Surrogate-model predictions

crystal  symmetry  system  functional  result
InGaZnO4  P2/m  substitutional nitrogen on the oxygen sublattice beside iodine in place of one oxygen atom, an ordered alloy  ML-HSE06  binding energy when E_F lies at the valence band's top -2.22 eV
w-AlN  -  complex of the Al vacancy and a N interstitial  ML-HSE06  binding energy (attraction positive) for v_Al(0) + N_i(+1) → v_Al–N_i(+1) 3.82 eV
wurtzite GaN  -  Y_Ga substitution paired with a Li atom at an interstitial site  estimated HSE06  binding energy (positive if they attract) (Y_Ga(0) + Li_i(+1) → Y_Ga–Li_i(+1)) 0.11 eV
monoclinic HfO2  -  substitutional lithium on the hafnium sublattice next to niobium on the hafnium site  surrogate HSE06  Fermi-level-dependent binding energy at the host's own trapped hole's level -0.34 eV
ceria (CeO2)  Fm-3m  Cu on the Ce site next to substitutional Ge on the Ce sublattice  estimated HSE06  binding energy for all-neutral constituents 0.74 eV
rutile SnO2  -  substitutional F on the O site next to one Si atom in place of a host Sn atom  estimated HSE06  binding energy (positive if they attract) (Fermi level at the valence band's top) 0.06 eV
zinc-blende ZnTe  -  complex of manganese on the zinc site and a fluorine atom at an interstitial site  surrogate HSE06  equilibrium binding energy at the conduction band's bottom -0.26 eV
4H-SiC  -  Zn atom occupying a Si site paired with an extra, interstitial C atom  ML-estimated HSE06  fixed-charge binding energy for Zn_Si(-2) + C_i(+1) → Zn_Si–C_i(-1) 1.93 eV